Surrogate-model predictions

ML-predicted r2SCAN+rVV10 run on Fm-3m SrO(100) on P42/mnm MgH2(100) finished: work per unit area to separate the interface into two free surfaces = 0.58 J m⁻²
ML-predicted r2SCAN+rVV10 run on monoclinic BaBiO₃ (111) grown on cubic MgRh₂O₄ (110) finished: work per unit area to separate the interface into two free surfaces = 2.27 J m⁻²